# Neural-network predictions

We ran ML-DFT-HSE06 on C18H20CuN4O6 in P-1, triclinic and found that its high-frequency dielectric constant ε∞ is 2.81.